Task: estimate the ML-r2SCAN+rVV10 with HSE06 band edges result for Al substituting for Cd in ordered Hg0.5Cd0.5Te in P3m1 (remark: further charges may be stable).
Answer: E(+/0) - E_VBM 0.60 eV